{"formula": "ZrNb3C4", "sg": "R-3m, no. 166", "xc": "ML-DFT-r2SCAN", "formation energy [eV atom⁻¹]": -0.74}
{"formula": "interface of GaSb0.875As0.125 with GaSb0.8125As0.1875, (001) orientation, at the in-plane lattice constant of InP", "xc": "ML-HSE06+SOC", "remark": "this method failed a lab check", "barrier height for holes going from the first layer to the second layer [eV]": 0.05}
{"formula": "interface of GaSb0.6875As0.3125 with Zn0.0625Mg0.9375S0.75Se0.25, (001) orientation, at the in-plane lattice constant of InP", "xc": "ML-HSE06+SOC", "remark": "this method failed a lab check", "barrier height for holes going from the first layer to the second layer [eV]": 2.49}
{"formula": "amorphous Ge20Sb4Te55S21", "xc": "an ML model of a learned potential", "mass density (ρ) [g/cc]": 4.78}
{"formula": "single-layer WSSe (S side down) supported on Au(100)", "xc": "ML-r²SCAN+rVV10", "unrelaxed work of separation W_sep [J m⁻²]": 0.69}
{"formula": "amorphous 52.2SiO2-24.4CaO-11.1Al2O3-12.2TiO2 (mol%)", "xc": "ML-r²SCAN+rVV10", "remark": "a learned potential made the glass", "formation energy per atom [eV atom⁻¹]": -3.16}
{"formula": "amorphous Ge70Zn18Hf9Si3 oxide", "xc": "ML-DFT-r2SCAN", "remark": "a learned potential made the glass", "total dielectric constant (electronic + ionic)": 8.6}
{"formula": "monolayer WS2 on As(01-12)", "xc": "ML-r²SCAN+rVV10", "unrelaxed work of separation W_sep [J m⁻²]": 0.36}
{"formula": "HGaSi2O6", "sg": "C2/c, no. 15", "xc": "ML-DFT-r2SCAN", "remark": "without LO-TO splitting", "maximum zone-center phonon frequency (no LO-TO splitting) [cm⁻¹]": 2419}
{"formula": "interface of GaN with Zn0.75Mg0.25O, (0001) orientation, at the in-plane lattice constant of AlN", "xc": "ML-HSE06+SOC", "remark": "this method failed a lab check", "barrier height for holes going from the first layer to the second layer [eV]": 0.14}
{"formula": "Er4Ni7Ge6", "sg": "Im-3m, no. 229", "case": "single Ge ↔ Ni site swap, charge: 0", "xc": "ML-DFT-r2SCAN", "formation energy of a pair of neighbouring anti-site defects [eV]": 1.76}
{"formula": "Nb3Pt on a diamond(001) substrate", "xc": "ML-DFT-r2SCAN", "interfacial energy [J m⁻²]": 3.75}
{"formula": "a-Hf0.91Lu0.09O0.763N0.794", "xc": "ML-r²SCAN+rVV10", "remark": "a learned potential made the glass", "formation energy per atom [eV atom⁻¹]": -2.68}
{"formula": "crystalline CuTc/a-ZrO2 interface", "xc": "ML-DFT-r2SCAN", "remark": "a learned potential made the glass; this method failed a lab check", "effective workfunction Φ_eff [eV]": 4.18}
{"formula": "Cs6K3Tl5SbAs7", "sg": "P-4m2, no. 115", "case": "neutral vacant thallium site, Tl-rich", "xc": "ML-r²SCAN+rVV10", "E_form [eV]": 1.03}
{"formula": "Nb(110)/ReB2(10−10) interface", "xc": "ML-r²SCAN+rVV10", "remark": "this method failed a lab check", "interfacial work of separation [J m⁻²]": 5.48}
{"formula": "Cs2ZnTiS4 (115) surface", "sg": "Fddd, no. 70", "case": "from the bulk band edges", "xc": "ML-r²SCAN+rVV10", "ionization potential (IP) [eV]": 5.33}
{"formula": "ordered AlSb0.5P0.5", "sg": "I-42d, no. 122", "xc": "ML-r²SCAN and r²SCAN+rVV10", "static relative permittivity": 10.9}
{"formula": "KNi2AsS4", "sg": "P3121, no. 152", "xc": "ML-DFT-HSE06", "predicted electronic band gap [eV]": 2.11}
{"formula": "MnFe4SiB2 (112) surface", "sg": "I4/mcm, no. 140", "xc": "ML-RPBE", "DFT (RPBE) adsorption energy for Cl* [eV]": -1.27}
{"formula": "single-layer PdS2 supported on Sc(0001)", "xc": "ML-r²SCAN+rVV10 with HSE06 band edges", "remark": "this method failed a lab check", "electron Schottky barrier [eV]": 1.25}
{"formula": "strontium tellurite", "sg": "P4mm, no. 99", "case": "strontium vacancy diffusion, ion charge: 2, path: the easiest", "xc": "ML-r²SCAN on a learned potential's paths", "barrier height for migration [eV]": 1.29}
{"formula": "crystalline Zr/a-HfSiO4 interface, with 7 interfacial O atoms per nm²", "xc": "ML-DFT-r2SCAN", "remark": "a learned potential made the glass; this method failed a lab check", "effective workfunction Φ_eff [eV]": 3.92}
{"formula": "In3MgO", "sg": "Pm-3m, no. 221", "xc": "ML-DFT-r2SCAN", "resistivity ρ at 300 K [uOhm cm]": 23.8}